| formula | theory | energy per unit interface area [J/m2] |
|---|---|---|
| CoSi<sub>2</sub>/Ga<sub>2</sub>AsP (110) interface | ML-r²SCAN | 1.5 |
| VSi<sub>2</sub>/3C-SiC (100) interface | ML-r²SCAN | 2.7 |
| Mo<sub>2</sub>B/BP (110) interface | ML-r²SCAN | 2.1 |
| TiB<sub>2</sub>/BeTe (110) interface | ML-r²SCAN | 2.2 |
| FeZn<sub>13</sub>/Si (110) interface | ML-r²SCAN | 1.0 |
| GdB<sub>2</sub>/AlGaN<sub>2</sub> (0001) interface | ML-r²SCAN | 0.0 |
| Mg<sub>2</sub>La/SiGe (100) interface | ML-r²SCAN | -0.7 |
| Ho/InAlP<sub>2</sub> (110) interface | ML-r²SCAN | -3.1 |
| ZrW<sub>2</sub>/Si (111) interface, with Y segregation | ML-r²SCAN | -0.2 |
| Cu<sub>2</sub>As/GaN (10-10) interface | ML-r²SCAN | 1.3 |
| Mg/InAlP<sub>2</sub> (001) interface | ML-r²SCAN | -0.3 |
| PdBi<sub>2</sub>/Ga<sub>2</sub>AsP (001) interface | ML-r²SCAN | 0.8 |
| TaNi<sub>2</sub>/Si (111) interface, with Li segregation | ML-r²SCAN | 0.0 |
| Hf<sub>2</sub>Ga<sub>3</sub>/ZnS (110) interface | ML-r²SCAN | 0.5 |
| TiAl<sub>2</sub>/GaN (000-1) interface | ML-r²SCAN | -0.5 |
| MoNi<sub>3</sub>/Si (100) interface | ML-r²SCAN | -0.3 |